Machine-learning estimates, not calculations

With surrogate r2SCAN+rVV10, we obtain for the Ni2Si(100)/TaS3(10-1) interface an interfacial work of separation of 1.45 J/m².

Calculations on P4/nmm PrSF(001) on Fd-3m Ge(100) with surrogate r2SCAN+rVV10 yield an interfacial work of separation of 0.89 J/m².

With surrogate r2SCAN+rVV10, we obtain for Sr(001) on TaN-ended TaN(11−21) (ε-TaN structure) (remark: this method has passed no lab check, and failed one on pairs that react) an interfacial work of separation of 1.87 J/m².

Calculations on the IrGe(001)/monoclinic Al2O3(100) interface with surrogate r2SCAN+rVV10 (remark: this method failed a lab check: work of separation) yield an interfacial work of separation of 0.52 J/m².

With surrogate r2SCAN+rVV10, we obtain for the Y2C(0001)/RhTe(10-11) interface an interfacial work of separation of 2.84 J/m².

Calculations on the CuS(0001)/PdSb2(100) interface with surrogate r2SCAN+rVV10 yield an interfacial work of separation of 0.92 J/m².

Calculations on the ThN(100)/CsCl(100) interface with surrogate r2SCAN+rVV10 (remark: this method failed a lab check: work of separation) yield an interfacial work of separation of 0.52 J/m².

With surrogate r2SCAN+rVV10, we obtain for the MgB2(10-10)/Mo5Si3(110) interface an interfacial work of separation of 4.48 J/m².

Calculations on the PdHg(101)/AgAlS2(101) interface with surrogate r2SCAN+rVV10 (remark: this method failed a lab check: work of separation) yield an interfacial work of separation of 1.01 J/m².

Calculations on the Ta(110)/Ag2SeO4(011) interface with surrogate r2SCAN+rVV10 (remark: this method failed a lab check: work of separation) yield an interfacial work of separation of 4.69 J/m².

With surrogate r2SCAN+rVV10, we obtain for the NdHg(110)/Ir3Si(001) interface an interfacial work of separation of 3.63 J/m².

Calculations on the InGaSb2(100) [zincblende (110)]/FeSi(110) interface with surrogate r2SCAN+rVV10 yield an interfacial work of separation of 2.14 J/m².